{"formula": "Sm2Cd3SiNiS9", "sg": "P-1", "xc": "ML-r²SCAN+rVV10", "remark": "4f levels left out", "predicted least direct gap [eV]": 1.33}
{"formula": "Pu3Cr3Te2PtO18", "sg": "Cmmm", "xc": "ML-HSE06", "predicted least direct gap [eV]": 1.86}
{"formula": "CaCu₂Si₂O₇", "sg": "Pmn2₁", "xc": "ML-HSE06", "predicted least direct gap [eV]": 4.04}
{"formula": "Cu3ZnTe4", "sg": "I-42m", "xc": "ML-HSE06", "predicted least direct gap [eV]": 0.64}
{"formula": "Na₂Pb₃Cl₈", "sg": "R3̄m", "xc": "ML-r²SCAN+U+rVV10", "predicted least direct gap [eV]": 3.92}
{"formula": "CdZn₂S₃", "sg": "C2", "xc": "ML-r²SCAN", "predicted least direct gap [eV]": 2.17}
{"formula": "NdPSe₄", "sg": "P1̄", "xc": "ML-GW (G₀W₀@r²SCAN)", "remark": "4f levels left out", "predicted least direct gap [eV]": 2.67}
{"formula": "RuP2O2Cl2", "sg": "C2/c", "xc": "ML-r²SCAN", "predicted least direct gap [eV]": 2.36}
{"formula": "Sc₃Ti₃Si₂P₄S₂₄H", "sg": "P1", "xc": "ML-HSE06", "predicted least direct gap [eV]": 2.14}
{"formula": "Na₂CuP", "sg": "Cmcm", "xc": "ML-r²SCAN+rVV10", "predicted least direct gap [eV]": 0.92}
{"formula": "CaLa₂Co₃O₉", "sg": "C2", "xc": "ML-HSE06", "predicted least direct gap [eV]": 1.14}
{"formula": "Cs2Al(CO3)(PO4)", "sg": "P21/m", "xc": "ML-r²SCAN", "predicted least direct gap [eV]": 5.48}
{"formula": "CdY₂SiN₄", "sg": "P2₁/c", "xc": "ML-r²SCAN", "predicted least direct gap [eV]": 2.33}
{"formula": "C₈H₁₁N₃O₆Zn", "sg": "P1̄", "xc": "ML-HSE06", "predicted least direct gap [eV]": 4.49}
{"formula": "Fe₃IrO₆", "sg": "Ia3̄", "xc": "ML-HSE06", "predicted least direct gap [eV]": 1.69}
{"formula": "ScRuNOF₆", "sg": "Cm", "xc": "ML-HSE06", "predicted least direct gap [eV]": 3.69}
{"formula": "In₂TlCuWTeS₄", "sg": "P2₁/m", "xc": "ML-r²SCAN+rVV10", "predicted least direct gap [eV]": 0.95}
{"formula": "Tl₄CaCr₃O₁₂", "sg": "P6₃mc", "xc": "ML-r²SCAN", "predicted least direct gap [eV]": 2.66}
{"formula": "Rb₃AuO (rubidium auride oxide)", "sg": "Pnma", "xc": "ML-HSE06", "predicted least direct gap [eV]": 1.61}
{"formula": "HfWRe2N6", "sg": "C2221", "xc": "ML-r²SCAN+rVV10", "predicted least direct gap [eV]": 0.78}
{"formula": "ZnIn2GeN4", "sg": "R-3m", "xc": "ML-r²SCANh", "predicted least direct gap [eV]": 1.15}
{"formula": "BaAgScTe₃", "sg": "Cmcm", "xc": "ML-HSE06", "predicted least direct gap [eV]": 1.29}
{"formula": "SrCa₃Se₄", "sg": "Pm3̄m", "xc": "ML-r²SCAN+rVV10", "predicted least direct gap [eV]": 2.56}
{"formula": "Au3(SiO4)2", "sg": "P1", "xc": "ML-HSE06", "predicted least direct gap [eV]": 1.67}
{"formula": "Ni₅Ba₆Cu₅CdGe₄Si₂S₂₄", "sg": "P1", "xc": "ML-HSE06", "predicted least direct gap [eV]": 1.58}
{"formula": "V₆O₁₁F", "sg": "P1", "xc": "ML-HSE06", "predicted least direct gap [eV]": 1.40}
{"formula": "La3NSe3", "sg": "Pnma", "xc": "ML-r²SCAN+rVV10", "predicted least direct gap [eV]": 1.52}
{"formula": "AgPd(SeO₄)₂", "sg": "P1̄", "xc": "ML-r²SCAN+U", "predicted least direct gap [eV]": 0.62}
{"formula": "C₁₄H₁₀N₄", "sg": "P2₁/c", "xc": "ML-r²SCAN+rVV10", "predicted least direct gap [eV]": 2.86}
{"formula": "PdW18S35", "sg": "P3m1", "xc": "ML-r²SCAN+rVV10", "predicted least direct gap [eV]": 0.49}
{"formula": "CrFeMoO6", "sg": "P42nm", "xc": "ML-HSE06", "predicted least direct gap [eV]": 2.27}
{"formula": "K₂SiSe₃", "sg": "C2/m", "xc": "ML-HSE06", "predicted least direct gap [eV]": 3.08}